Surrogate-model predictions

When LaPO<sub>4</sub>(010) covered by Pt(001) is calculated with ML-estimated r²SCAN+rVV10 (remark: this method failed a lab check: a work of adhesion's change between two substrates), the work of separation W<sub>sep</sub> is 0.76 J/m².

We ran ML-estimated r²SCAN+rVV10 on Nb<sub>3</sub>Pt(100) covered by HfN(100) and found that its work of separation W<sub>sep</sub> is 3.28 J/m².

When Mo<sub>3</sub>B<sub>2</sub>(201) covered by Li(110) is calculated with ML-estimated r²SCAN+rVV10, the work of separation W<sub>sep</sub> is 2.35 J/m².

When UO<sub>2</sub>F<sub>2</sub>(0001) covered by Ge(111) is calculated with ML-estimated r²SCAN+rVV10, the work of separation W<sub>sep</sub> is 0.96 J/m².

When Mo<sub>5</sub>Ge<sub>3</sub>(100) covered by WB(001) is calculated with ML-estimated r²SCAN+rVV10, the work of separation W<sub>sep</sub> is 2.7 J/m².

We ran ML-estimated r²SCAN+rVV10 on Nb<sub>3</sub>Au(100) covered by V<sub>2</sub>GaC(0001) and found that its work of separation W<sub>sep</sub> is 4.72 J/m².

We ran ML-estimated r²SCAN+rVV10 on AlGaN<sub>2</sub>(100) [wurtzite (11-20)] covered by K<sub>2</sub>Pt(110) and found that its work of separation W<sub>sep</sub> is 0.95 J/m².

We ran ML-estimated r²SCAN+rVV10 on GdTaO<sub>4</sub>(010) covered by ErMg(110) (remark: this method failed a lab check: work of separation) and found that its work of separation W<sub>sep</sub> is 1.53 J/m².

We ran ML-estimated r²SCAN+rVV10 on Pm-3m NdB6(111) on Fm-3m Li2O(111) (remark: this method failed a lab check: work of separation) and found that its work of separation W<sub>sep</sub> is 0.58 J/m².

We ran ML-estimated r²SCAN+rVV10 on hexagonal BN(0001) covered by CuAl<sub>2</sub>(110) (remark: this method failed a lab check: work of separation) and found that its work of separation W<sub>sep</sub> is 0.47 J/m².

We ran ML-estimated r²SCAN+rVV10 on Ag<sub>2</sub>ZnSnS<sub>4</sub>(001) covered by HfSiS(001) (remark: this method failed a lab check: work of separation) and found that its work of separation W<sub>sep</sub> is 0.41 J/m².

When ZnSe<sub>2</sub>(110) covered by cubic TaN(100) is calculated with ML-estimated r²SCAN+rVV10 (remark: this method failed a lab check: work of separation), the work of separation W<sub>sep</sub> is 1.66 J/m².

We ran ML-estimated r²SCAN+rVV10 on AlAs(110) covered by AgAlTe<sub>2</sub>(101) and found that its work of separation W<sub>sep</sub> is 0.55 J/m².

When CoSi<sub>2</sub>(111) covered by TiW(100) [bcc (100)] is calculated with ML-estimated r²SCAN+rVV10, the work of separation W<sub>sep</sub> is 4.31 J/m².

We ran ML-estimated r²SCAN+rVV10 on AlP(100) covered by Cu<sub>3</sub>VSe<sub>4</sub>(110) and found that its work of separation W<sub>sep</sub> is 0.94 J/m².

We ran ML-estimated r²SCAN+rVV10 on IrSi(011) covered by Ta(110) (remark: this method has passed no lab check, and failed one on pairs that react) and found that its work of separation W<sub>sep</sub> is 4.44 J/m².